Estimated by a model fitted to DFT

4H-SiC (P63mc), F on C's site next to O on C's site; surrogate hybrid DFT (HSE06); E_bind (energy cost of separating the pair) for F_C (q = 0) + O_C (q = 0) -> (F_C-O_C) (q = 0): 1.57 eV
β-Si₃N₄, Zr–Na defect pair (Zr_Si–Na_Si); estimated hybrid DFT (HSE06); E_bind (energy cost of separating the pair) for Na_Si (q = -1) + Zr_Si (q = 0) -> (Na_Si-Zr_Si) (q = -1): 0.68 eV
bixbyite In₂O₃ (Ia3̄), Mo–Ga defect pair (Mo_In–Ga_O); ML-hybrid DFT (HSE06); E_bind (energy cost of separating the pair) for Ga_O (q = +5) + Mo_In (q = +3) -> (Ga_O-Mo_In) (q = +8): -3.36 eV
α-GaN, O–In defect pair (Oᵢ–In_Ga); ML-estimated hybrid DFT (HSE06); E_bind (energy cost of separating the pair) for In_Ga (q = 0) + Oᵢ (q = -2) -> (In_Ga-Oᵢ) (q = -2): 0.16 eV
cubic BN, Ca–C defect pair (Ca_B–C_N); ML-hybrid DFT (HSE06) (remark: shallow levels aren't counted); trap level Et − Ev (+2/+1): 0.55 eV
monoclinic HfO₂ (P2₁/c), La–B defect pair (La_Hf–B_Hf); ML-predicted hybrid DFT (HSE06); E_bind (energy cost of separating the pair) for B_Hf (q = 0) + La_Hf (q = 0) -> (B_Hf-La_Hf) (q = 0): 1.98 eV
diamond cubic Si, Bi–Ag defect pair (Bi_Si–Ag_Si); ML-predicted hybrid DFT (HSE06); E_bind (energy cost of separating the pair) for Ag_Si (q = -1) + Bi_Si (q = +1) -> (Ag_Si-Bi_Si) (q = 0): 0.84 eV
hexagonal La₂O₃, Ga–C defect pair (Ga_O–C_O); ML-predicted hybrid DFT (HSE06) (remark: shallow levels aren't counted); trap depth Ec − Et (−1/−2): 1.29 eV
zinc-blende CdTe, Ge–vacancy pair moving on the Cd sublattice, 2- charge state; estimated DFT (r2SCAN); migration barrier: 1.63 eV
anatase TiO₂ (I4₁/amd), Ta–P defect pair (Ta_Ti–P_O); surrogate hybrid DFT (HSE06); E_bind (energy cost of separating the pair) for neutral defects: 1.37 eV
zinc-blende InP, interstitial Hf (Hfᵢ) diffusion, 1+ charge state; ML-DFT (r2SCAN); migration barrier: 1.46 eV
α-Al2O3 (R-3c), Ge on Al's site next to interstitial Cu; ML-predicted hybrid DFT (HSE06) (remark: shallow levels aren't counted); trap level Et − Ev (0/−2): 7.07 eV